Estimated by a model fitted to DFT

The (Lu_Hf + Te_O) complex in hafnium oxide (HfO2) [Pca2_1] was studied in estimated HSE, where its binding energy (positive if they attract) (Lu_Hf(-1) + Te_O(+4) → Lu_Hf–Te_O(+3)) equals 1.12 eV.
Within surrogate HSE, the (As_Si + Si_i) complex in 4H-SiC (remark: shallow levels aren't counted) is found to have a transition level above valence band (+3/+2) of 1.36 eV.
Within ML-predicted HSE, the (Ga_Al + Li_Al) complex in α-Al2O3 [R-3c] is found to have a binding energy (positive if they attract) (between neutral defects) of 0.09 eV.